1. Pd6Zn7 (R-3m): ML-r2SCAN color coordinate L* 81.9
2. monoclinic VRh2Ni8 (C2/m, No. 12): ML-r2SCAN volume 11.3 Å³ per atom
3. Ti11SnO24 (P-31m), at 300 K: ML-r2SCAN frequency ω at which the normalized cumulative κL reaches 90% 297 cm-1
4. orthorhombic Rb2GaF5 (Cmcm, No. 63): ML-HSE06 electronic polarizability 8.1 Å³ per formula unit
5. monoclinic Ca2NiAuO6 (P21/m, No. 11): ML-r²SCAN+U theoretical density 6.19 g cm⁻³
6. tetragonal Li2GaAlS4 (I-4, No. 82): ML-r2SCAN ionic part of the relative permittivity 2.62
7. cubic Ce2MnO4 (Fd-3m, No. 227): ML-r²SCAN+U energy separation to the next conduction band of the same spin 0.44 eV
8. monoclinic SrCaN2 (C2/m, No. 12), temp. 300 K: ML-r2SCAN anharmonic phonon line width in % of frequency (heat-capacity-weighted average) 2.62
9. rhombohedral KLaO2 (R-3m, No. 166): ML-r²SCAN shifted to the HSE06 gap ordinary refractive index at 589 nm 1.90
10. tetragonal Sr5Pb2O8 (I4/mmm, No. 139): ML-r2SCAN zero-point energy 41.4 meV/atom
11. orthorhombic BaAl2Se2S2 (Cccm, No. 66): ML-r²SCAN+rVV10 largest frequency gap in the phonon band structure 53 cm-1
12. monoclinic AgSeS2O8 (C2/m, No. 12): ML-r²SCAN+rVV10 shifted to the HSE06 gap photovoltaic efficiency limit of a 0.5 μm film from direct optical transitions 20.2 %
13. R-3m AgScO2(01-12) with a Pm-3m MgAg(110) overlayer: ML-r²SCAN+rVV10 interface dipole barrier 0.59 eV
14. Th6Al5Ga (Cmmm): ML-r2SCAN atomization energy per atom 5.03 eV/atom
15. tetragonal Hf2FeB2 (P4/mbm, No. 127): ML-r2SCAN ħω_p,min 2.20 eV
16. Ga8SbAs7 (F-43m), at 300 K: ML-r²SCAN+rVV10 lattice thermal diffusivity αL 17.6 mm²/s